Task: estimate the ML-r²SCAN result for HfCu4Li [F-43m].
Answer: absorptive part of the interband relative permittivity at 1 eV 37.8

Q: What does ML-r²SCAN give for orthorhombic AsPPd8Pt8 [Cmcm, orthorhombic]?
A: The absorptive part of the interband relative permittivity at 1 eV is 57.

Task: estimate the ML-r²SCAN result for orthorhombic Au4In3Sb [Pmm2, orthorhombic].
Answer: absorptive part of the interband relative permittivity at 1 eV 64

Task: estimate the ML-r²SCAN result for Ca4CuGa [I422].
Answer: absorptive part of the interband relative permittivity at 1 eV 28.8

Q: What does ML-r²SCAN give for trigonal Ta10Ga2GeIr2 [P3m1, trigonal]?
A: The absorptive part of the interband relative permittivity at 1 eV is 38.9.

Q: What does ML-r²SCAN give for GaAgAuZn [R3m]?
A: The absorptive part of the interband relative permittivity at 1 eV is 33.9.

Task: estimate the ML-r²SCAN result for tetragonal VTa2Al [P4/mmm, tetragonal].
Answer: absorptive part of the interband relative permittivity at 1 eV 38.9

Q: What does ML-r²SCAN give for monoclinic Co7Pt3 [C2/m, monoclinic]?
A: The absorptive part of the interband relative permittivity at 1 eV is 43.6.

Task: estimate the ML-r²SCAN result for tetragonal Ba4MgZn3 [P4/mmm, tetragonal].
Answer: absorptive part of the interband relative permittivity at 1 eV 20.5

Q: What does ML-r²SCAN give for hexagonal Sc5Sn3Te [P63/mcm, hexagonal]?
A: The absorptive part of the interband relative permittivity at 1 eV is 25.0.

Task: estimate the ML-r²SCAN result for LaAg2As2 [C2/m].
Answer: absorptive part of the interband relative permittivity at 1 eV 12.3

Task: estimate the ML-r²SCAN result for rhombohedral Mg14Zr6Ni7I3 [R3m, rhombohedral].
Answer: absorptive part of the interband relative permittivity at 1 eV 27.8